Eu5Sn3H (I4/mcm) by ML-DFT-r2SCAN -> formation energy -0.77 eV per atom
Co$_{4}$Mg$_{12}$Li$_{2}$Cs$_{2}$O$_{19}$ (Imm2) by ML-r2SCAN+U -> formation energy -2.39 eV per atom
CuBi$_{2}$BaS$_{4}$ (Cmcm) by ML-r2SCAN+rVV10 -> formation energy -0.85 eV per atom
K3TaNb2Br18 (Pna21) by ML-r2SCAN+rVV10 -> formation energy -1.28 eV per atom
SnGa$_{4}$Ru$_{8}$Mn$_{2}$Zr$_{3}$ (P3m1) by ML-DFT-r2SCAN -> formation energy -0.49 eV per atom
GaIn$_{4}$NiY (P4/mmm) by ML-DFT-r2SCAN -> formation energy -0.37 eV per atom
MgGe$_{2}$Se$_{5}$ (I4/mmm) by ML-r2SCAN+rVV10 -> formation energy -0.42 eV per atom
Al$_{2}$InAs$_{3}$ (Cmc2$_{1}$) by ML-r2SCANh -> formation energy -0.56 eV per atom